Surrogate-model predictions

compound & space group & case & theory & result \\
\hline
germanium (Ge) & - & Cr_Ge-Si_Ge complex & surrogate HSE06 & pairing energy for neutral defects (energy released on pairing) -0.04 eV \\
α-quartz germanium dioxide & - & S_O-v_Ge complex & ML-predicted HSE06 & pairing energy for neutral defects (energy released on pairing) 4.75 eV \\
HfO2 & Pca21 & Lu on Hf's site next to interstitial F & ML-estimated HSE06 & pairing energy for EF at midgap (energy released on pairing) 0.17 eV \\
zinc blende SiGe & F-43m, cubic & O_Ge-Mn_i complex, an ordered alloy & ML-predicted HSE06 & pairing energy for (O_Ge-Mn_i)^{-1} from O_Ge^{-1} + Mn_i^{0} (energy released on pairing) 2.08 eV \\
monoclinic gallium oxide & - & La_Ga-Mo_Ga complex & estimated HSE06 & pairing energy for (La_Ga-Mo_Ga)^{0} from La_Ga^{0} + Mo_Ga^{0} (energy released on pairing) 0.09 eV \\
beta-silicon nitride & P6_3/m, hexagonal & Te_N-v_N complex & estimated HSE06 & pairing energy for neutral defects (energy released on pairing) 4.14 eV \\
ceria (CeO2) & Fm-3m, cubic & v_O-Mn_i complex & surrogate HSE06 & pairing energy for (v_O-Mn_i)^{+6} from v_O^{+2} + Mn_i^{+4} (energy released on pairing) -0.66 eV \\
wurtzite GaN & P63mc & Y on Ga's site next to interstitial Cu & ML-predicted HSE06 & pairing energy for neutral defects (energy released on pairing) 0.28 eV \\
aluminum nitride (AlN) & - & S_N-Sn_Al complex & ML-predicted HSE06 & pairing energy for (S_N-Sn_Al)^{0} from S_N^{+1} + Sn_Al^{-1} (energy released on pairing) 1.12 eV \\
silicon (Si) & - & Mn_i-O_i complex & ML-predicted HSE06 & pairing energy for EF at the VBM (energy released on pairing) 0.62 eV \\
low quartz (silica) & - & Ge_Si-Li_i complex & estimated HSE06 & pairing energy for (Ge_Si-Li_i)^{+1} from Ge_Si^{0} + Li_i^{+1} (energy released on pairing) 0.02 eV \\
gallium phosphide (GaP) & - & Nb_Ga-S_P complex & ML-HSE06 & pairing energy for EF at the CBM (energy released on pairing) 0.84 eV \\
4H-SiC & P63mc & P on Si's site next to a vacancy of Si & ML-estimated HSE06 & pairing energy for (P_Si-v_Si)^{+1} from P_Si^{+1} + v_Si^{0} (energy released on pairing) 0.03 eV \\
IGZO (InGaZnO4) & P2/m, monoclinic & Ge_In-Fe_i complex, an ordered alloy & ML-predicted HSE06 & pairing energy for (Ge_In-Fe_i)^{+4} from Ge_In^{+1} + Fe_i^{+3} (energy released on pairing) -0.88 eV \\
bixbyite In2O3 & Ia-3 & Cu on In's site next to Mo on In's site & surrogate HSE06 & pairing energy for (Cu_In-Mo_In)^{0} from Cu_In^{-2} + Mo_In^{+2} (energy released on pairing) 1.78 eV \\
alpha-alumina & - & Sr_Al-N_i complex & ML-estimated HSE06 & pairing energy for (Sr_Al-N_i)^{+1} from Sr_Al^{-1} + N_i^{+2} (energy released on pairing) 1.51 eV \\
baddeleyite (zirconia) & - & Ca_Zr-Be_i complex & surrogate HSE06 & pairing energy for (Ca_Zr-Be_i)^{+2} from Ca_Zr^{0} + Be_i^{+2} (energy released on pairing) 0.41 eV \\
molybdenite (molybdenum disulfide) & P6_3/mmc, hexagonal & Si_Mo-W_Mo complex & ML-HSE06 & pairing energy for (Si_Mo-W_Mo)^{-1} from Si_Mo^{-1} + W_Mo^{0} (energy released on pairing) -0.11 eV \\
2H-tungsten disulfide & - & Mo_W-Zn_W complex & surrogate HSE06 & pairing energy for (Mo_W-Zn_W)^{-3} from Mo_W^{0} + Zn_W^{-3} (energy released on pairing) -0.14 eV \\
wurtzite ZnO & P63mc & Be on Zn's site next to Ni on Zn's site & ML-predicted HSE06 & pairing energy for neutral defects (energy released on pairing) 0.03 eV \\
HZO (HfZrO4) & Pc, monoclinic & C_O-Sr_Zr complex, an ordered alloy & ML-predicted HSE06 & pairing energy for (C_O-Sr_Zr)^{-4} from C_O^{-2} + Sr_Zr^{-2} (energy released on pairing) -1.26 eV \\
h-boron nitride & P6_3/mmc, hexagonal & Ge_B-B_i complex & ML-HSE06 & pairing energy for EF at the CBM (energy released on pairing) 1.12 eV \\
diamond (carbon) & - & P_C-Cl_i complex & ML-HSE06 & pairing energy for (P_C-Cl_i)^{+1} from P_C^{+1} + Cl_i^{0} (energy released on pairing) 0.03 eV \\
magnesium oxide (MgO) & - & I_O-S_O complex & surrogate HSE06 & pairing energy for neutral defects (energy released on pairing) 0.32 eV \\